Rough figures, taken from calculations and perturbed at random.

Approximate r2SCAN+rVV10 | Pm-3m PbTiO3(110) on Ia-3 La2O3(110) | work of separation W_sep | 1.22 J/m2
Using approximate r2SCAN+rVV10 with HSE06 band edges, we find that the valence band offset E_v(film) − E_v(substrate) for the ZnS(100) [F4̄3m]/Ba₄Sb₂O(001) [I4/mmm] heterojunction is about -2.23 eV.
The approximate DFT-r2SCAN prediction for the activation energy of the diffusion coefficient of diffusion of the In(Ir)-v(Ir) complex in fcc iridium is about 3.5 eV.
For the Li-Ga pair (Liᵢ–Ga(Si)) in α-quartz silica (P3₂21, no. 154) (remark: Ga_Si–Li_i can rearrange into a lower defect), the approximate DFT-HSE06 complex binding energy (energy released on pairing) for Ga(Si)′ + Liᵢ• ⇌ (Ga(Si)-Liᵢ)× is about 1.32 eV.
With approximate DFT-r2SCAN, the activation barrier for 3D migration (upper bound) for N migration by the interstitial mechanism in WSe2 (P63/mmc, bulk 2H, charge 0, unpaired electrons: 1) is about 3.63 eV.
This section concerns the interface between the Si₀.₇₅Ge₀.₂₅ film and the Si(110) substrate (remark: the alloy is an ordered stand-in), whose conduction band offset E_c(Si₀.₇₅Ge₀.₂₅) − E_c(Si) in approximate DFT-HSE06 is -0.19 eV.
The approximate DFT-HSE06 number for the complex binding energy (energy released on pairing) for B(C)′ + B(C)× ⇌ (B(C)-B(C))′ of the B-B pair (B(C)–B(C)) in 3C-silicon carbide is about 0.7 eV.
